{"compound": "K4CuP2S8", "space_group": "P-1", "method": "ML-r²SCAN+rVV10", "K_0 [GPa]": 19.5}
{"compound": "Cu3Ti4O12", "space_group": "Im-3", "method": "ML-r2SCAN meta-GGA", "K_0 [GPa]": 234}
{"compound": "Sr2Ti3Cd2O3F14", "space_group": "P2_1/c", "method": "ML-r2SCAN meta-GGA", "K_0 [GPa]": 70}
{"compound": "K3Sc(BrO3)6", "space_group": "P-1", "method": "ML-r2SCAN meta-GGA", "K_0 [GPa]": 21.8}
{"compound": "RbAlTe2", "space_group": "I-42d", "method": "ML-r²SCAN+rVV10", "K_0 [GPa]": 22.2}
{"compound": "Y3PtGa5", "space_group": "P-62m", "method": "ML-r2SCAN meta-GGA", "K_0 [GPa]": 95}
{"compound": "Sc8RhPt2", "space_group": "C2/m", "method": "ML-r2SCAN meta-GGA", "K_0 [GPa]": 90}
{"compound": "V8Ga5Ge3Ru4N6", "space_group": "P4/mmm", "method": "ML-r2SCAN meta-GGA", "K_0 [GPa]": 204}
{"compound": "Sr6PPb6NO10", "space_group": "I4mm", "method": "ML-r2SCAN meta-GGA", "K_0 [GPa]": 52}
{"compound": "Gd2Ni2Zn", "space_group": "C2/m", "method": "ML-r2SCAN meta-GGA", "K_0 [GPa]": 83}
{"compound": "Pd2WTe6", "space_group": "P-31m", "method": "ML-r2SCAN meta-GGA", "K_0 [GPa]": 38.7}
{"compound": "KTcBWO8", "space_group": "P-1", "method": "ML-r2SCAN meta-GGA", "K_0 [GPa]": 36.1}
{"compound": "Cs12YIn3F24", "space_group": "I4/mmm", "method": "ML-r²SCAN+rVV10", "K_0 [GPa]": 31.8}
{"compound": "BiSbSO", "space_group": "R-3m", "method": "ML-r2SCAN meta-GGA", "K_0 [GPa]": 44.2}
{"compound": "CuRhSe4", "space_group": "P21/c", "method": "ML-r2SCAN meta-GGA", "K_0 [GPa]": 93}
{"compound": "Sc5IrAg4", "space_group": "P4/mmm", "method": "ML-r2SCAN meta-GGA", "K_0 [GPa]": 99}
{"compound": "Li2AlNbO4", "space_group": "P6_3/mmc", "method": "ML-r²SCAN+D4", "K_0 [GPa]": 167}
{"compound": "Cs2BaI4", "space_group": "C2", "method": "ML-r²SCAN+rVV10", "K_0 [GPa]": 11.8}
{"compound": "LaLuTeO6", "space_group": "P2_12_12_1", "method": "ML-DFT (PBEsol)", "K_0 [GPa]": 129}
{"compound": "CaSmCuO3Cl", "space_group": "P4/nmm", "method": "ML-r2SCAN meta-GGA", "K_0 [GPa]": 88}
{"compound": "RbMoF4", "space_group": "P2_1/c", "method": "ML-r²SCAN+U", "K_0 [GPa]": 31.1}
{"compound": "Ba4Mo3O12(SeO3)", "space_group": "P1", "method": "ML-r2SCAN meta-GGA", "K_0 [GPa]": 52}
{"compound": "Nb8WC9", "space_group": "R3m", "method": "ML-r2SCAN meta-GGA", "K_0 [GPa]": 321}
{"compound": "ZrCuGe2", "space_group": "Pbam", "method": "ML-r2SCAN meta-GGA", "K_0 [GPa]": 128}
{"compound": "Th3SnO2", "space_group": "P6_3/mmc", "method": "ML-r2SCAN meta-GGA", "K_0 [GPa]": 117}
{"compound": "CaLa2GeO6", "space_group": "P312", "method": "ML-r2SCAN meta-GGA", "K_0 [GPa]": 137}
{"compound": "Ti11In6Ge4", "space_group": "I4/mmm", "method": "ML-r2SCAN meta-GGA", "K_0 [GPa]": 109}
{"compound": "NdGaTe2", "space_group": "P2_1/m", "method": "ML-r²SCAN+rVV10", "K_0 [GPa]": 54}
{"compound": "ZnMn2F6", "space_group": "P42/mnm", "method": "ML-r²SCAN+U", "K_0 [GPa]": 102}
{"compound": "FeCo2Ga3", "space_group": "P-3m1", "method": "ML-r2SCAN meta-GGA", "K_0 [GPa]": 155}
{"compound": "Sc2MgPd4Si4", "space_group": "Immm", "method": "ML-r2SCAN meta-GGA", "K_0 [GPa]": 139}
{"compound": "MnPdO4", "space_group": "P2/m", "method": "ML-r²SCAN+U", "K_0 [GPa]": 200}